Surrogate-model predictions

## 4H-SiC, interstitially diffusing Co in charge state +1
ML-HSE06 results
energy barrier for diffusion (excluding formation): 2.25 eV